These calculated values have been blurred a little, so none is exact.

What does approximate HSE06 with spin–orbit coupling give for the hole barrier from the first layer into the second of the Al0.3125Ga0.6875Sb/In0.0625Al0.8125Ga0.125Sb heterojunction, (001) orientation, at the in-plane lattice constant of InAs0.625Sb0.375? 0.31 eV.
Result for single-layer arsenene/In(101) (remark: this method failed a lab check: a barrier's change between two contacts, against spectra), approximate r2SCAN+rVV10 with HSE06 band edges level, electron barrier: 0.62 eV.
For As on C's site next to As on C's site in C (Fd-3m) (remark: As_C–As_C(0) has rearranged away from the named sites; the host may rearrange around As_C–As_C(0); As_C–As_C(0) may not be converged), approximate HSE06 gives the binding energy (positive if they attract) (between neutral defects) as 0.72 eV.
For the Sn impurity occupying Si site 1 in atomic plane 1 of an amorphous Ti0.50(Si,Ge)0.50 contact to Si0.5Ge0.5 (sample 9, neighbouring atoms: 1 Ti, 2 Ge and 2 Si), we find the approximate r2SCAN (Ansatz, on VASP's structure, spin orbit: False) shift of the electron barrier to be about 0.00 eV.
This section concerns C on O's site next to Ge on Zr's site in monoclinic ZrO2 (P21/c) (remark: some electrons of C_O–Ge_Zr(-4) may be the host's own), whose transition level above valence band (-2/-4) in approximate PBE0 is about 4.95 eV.
